Estimates, from a fitted model

Columns: ML-estimated Debye temperature [K]; ML-estimated volume per atom [Å³]
Lu$_{6}$WO$_{12}$ = 380, 12.92
La$_{0.89}$Sr$_{0.11}$Fe$_{0.75}$Ni$_{0.25}$O$_{3}$ = 450, 12.16
TaGePt = 250, 15.66
La0.9Y0.1In3 = 190, 26.3